According to ML-r²SCAN+rVV10, an orthorhombic CsI4Li3(221) slab (space group Cmcm, #63) has an E_surf of 0.22 J/m².
At the ML-r²SCAN with hybrid band edges level, an a-Si0.8Lu0.2O1.8/gallium nitride gate stack (remark: a learned potential made the glass; this method failed a lab check) shows an electron tunneling barrier of 3.52 eV.
According to ML-HSE06, a tetragonal FGaS(100) slab (space group P4/nmm, #129) (from the bulk band edges) has a VBM depth below vacuum of 7.65 eV.
According to ML-RPBE, a cubic Co2MnP(100) slab (space group Fm-3m, #225) has a ΔE_CO* (RPBE) of -1.52 eV.
At the ML-r2SCAN level, tetragonal Ba4Ga6NbPt8Si (space group P-4m2, #115) shows an estimated band gap of 0.00 eV.
According to ML-r2SCAN, the (211) surface of ScOs2Ga (space group Fm-3m) has an E_surf of 1.55 J/m².
At the ML-r²SCAN+rVV10 level, the zirconium(0001)/1L bismuth telluride contact shows a work of adhesion W_adh for rigid separation of 3.52 J/m².
At the ML-r²SCAN+rVV10 level, a lead selenide (100)/RbHoS2(11-20) junction, coincidence cell 2 (remark: this method failed a lab check) shows an interface separation energy of 0.59 J/m².
According to ML-r2SCAN, Ti and Ni on each other's sites in Ta2Ti7Fe4Ni39 (space group P-6m2) (charge: 0) has an energy required to interchange two atoms on nearby lattice sites of 0.60 eV.
At the ML-r2SCAN level, a monoclinic Li2O3Si(001) slab (space group C2/c, #15) shows an E_surf of 0.81 J/m².
According to ML-r²SCAN, quasi-harmonic to first order, monoclinic BeNa3O4Rb3 (space group P2_1/m, #11) has a mean linear thermal expansion coefficient at 300 K from r2SCAN of 25.3 ×10⁻⁶ K⁻¹.
According to ML-r2SCAN, Ca2SiP4PdO16 (space group Cc) has an electron effective mass m* of 4.8 mₑ.
At the ML-r²SCAN with HSE06 band edges level, a B-for-Si substitution (BSi) in monoclinic AsMgPSi (space group Cc, #9) (remark: further charges may be stable) shows a (0/−) CTL above the VBM of 0.20 eV.
According to ML-r²SCAN+rVV10, monoclinic BaBi2Mg2 (space group Pm, #6) has a mean linear CTE at 300 K of 13.6 ×10⁻⁶ K⁻¹.
According to ML-r2SCAN, monoclinic B28Ga2Mg (space group C2, #5) has an effective mass of a hole (m*_h) of 1.06 mₑ.
According to ML-r²SCAN+U, monoclinic Ag7F13Mn4O5 (space group C2, #5) has a bulk modulus B of 77 GPa.
According to ML-HSE06+SOC, the junction between InxAl1−xN (x = 0.125) and InxAl1−xN (x = 0.3125), strained to GaN (10−10) (remark: this method failed a lab check) has a conduction band discontinuity ΔE_c (positive if higher in the second layer) of -0.72 eV.
At the ML-r²SCAN+rVV10 level, a titanium(10-11)/SrMg2Bi2(0001) junction, coincidence cell 3 (remark: this method failed a lab check) shows an interface separation energy of 1.92 J/m².
According to ML-HSE06, the (201) surface of Be2CON2 (space group Pnma) (from the bulk band edges) has a VBM depth below vacuum of 6.98 eV.
At the ML-r2SCAN level, BaCa4Ta2S7O3 (space group P-4m2) shows an effective mass of a hole (m*_h) of 1.29 mₑ.
According to ML-r2SCAN, a neutral Sn vacancy in SrAu4Sn12 (space group Im-3) (Sn-rich) has an energy of formation of 1.17 eV.
According to ML-r2SCAN, KBaIr3Ge3 (space group P4/nmm) has a rigidity modulus of 29.3 GPa.
At the ML-r²SCAN+rVV10 level, an iridium oxide (110)/PtIn2(111) junction (remark: this method failed a lab check) shows an interface separation energy of 2.00 J/m².
According to ML-r2SCAN, orthorhombic B4WY (space group Pbam, #55) (remark: without LO-TO splitting) has a highest-frequency Γ mode without LO–TO splitting of 867 cm⁻¹.
At the ML-r2SCAN level, tetragonal AuCaCuP (space group P4/nmm, #129) shows an electrical resistivity at 300 K of 28.1 μΩ·cm.
At the ML-r²SCAN+U level, triclinic Ba7Bi8CrF48Rb7 (space group P-1, #2) shows an electron effective mass m* of 7.0 mₑ.
At the ML-r²SCAN+rVV10 level, an orthorhombic GaSc2(011) slab (space group Pnma, #62) shows an E_surf of 1.59 J/m².
According to ML-r²SCAN+rVV10, C2H12FN6O3Sb (space group Cm) has an electron effective mass m* of 1.53 mₑ.
According to ML-HSE06+SOC, Hg0.1875Zn0.8125S0.8125Te0.1875/Ge on Al0.8125Ga0.1875As(001) (remark: this method failed a lab check) has a valence band discontinuity ΔE_v (positive if higher in the first layer) of -1.25 eV.
According to ML-r2SCAN, monoclinic F6GaLi3 (space group P2_1/c, #14) (temperature: 300) has a lattice contribution to the thermal conductivity at 300 K (directional average, single isotope per element, r2SCAN + BTE) of 2.02 W m⁻¹ K⁻¹.
According to ML-r²SCAN with hybrid band edges, an a-B0.8Sr0.2O1.4/silicon gate stack (remark: a learned potential made the glass; this method failed a lab check) has an electron tunneling barrier of 2.61 eV.
According to ML-r2SCAN, Cu2SnF8 (space group C2/m) has an electron effective mass m* of 8.9 mₑ.